Estimates, from a fitted model

ML-estimated bulk modulus [GPa]:
BGaH7Rb | 10
Ti3Al1.09Cr0.01C1.8 (P6_3/mmc, No. 194) | 160
BaPr3Si5Pt11 | 160
Mn3Zn0.8Ni0.2H6O10 | 90
GeI6Rb2 | 12
AlBTi (Cmcm, No. 63) | 160
NdP2 | 76
HoPd9Sb4 | 130